formula  method  remark  static dielectric constant
non-crystalline 81SiO2·19La2O3  ML-DFT-r2SCAN  a learned potential made the glass  10
non-crystalline 61.1SiO2·24.3Y2O3·14.6B2O3  ML-DFT-r2SCAN  a learned potential made the glass  9
non-crystalline 68.4ZnO·24.3In2O3·7.2Ga2O3  ML-DFT-r2SCAN  a learned potential made the glass  14
non-crystalline Hf0.38Y0.37Zr0.25O1.275N0.36  ML-DFT-r2SCAN  a learned potential made the glass  22
amorphous Al60Ti19Hf18Y3 oxynitride with 26% N  ML-DFT-r2SCAN  a learned potential made the glass  15
non-crystalline 50.8SiO2·38.7CaO·10.5La2O3  ML-DFT-r2SCAN  a learned potential made the glass  11
non-crystalline Hf10B77N4H9 (mass density 2.025 g cm⁻³)  ML-DFT-r2SCAN  a learned potential made the glass  15
non-crystalline 88HfO2·12TiO2  ML-DFT-r2SCAN  a learned potential made the glass  20
non-crystalline Zr0.79Al0.21O0.948N0.632  ML-DFT-r2SCAN  a learned potential made the glass  25
non-crystalline Ge2Si8Se90  ML-DFT-r2SCAN  a learned potential made the glass  7.5
non-crystalline 65.4ZnO·28.2In2O3·6.4WO3  ML-DFT-r2SCAN  a learned potential made the glass  16
non-crystalline 67.9GeO2·21.2Ga2O3·10.9ZnO  ML-DFT-r2SCAN  a learned potential made the glass  9
non-crystalline 54.4SiO2·18.3B2O3·27.2TiO2  ML-DFT-r2SCAN  a learned potential made the glass  5.5
non-crystalline 73.9Ga2O3·26.1PbO  ML-DFT-r2SCAN  a learned potential made the glass  13
non-crystalline 85.1ZrO2·10.3Nb2O5·4.6Lu2O3  ML-DFT-r2SCAN  a learned potential made the glass  23
non-crystalline Ta6As21Sb50S23  ML-DFT-r2SCAN  a learned potential made the glass  32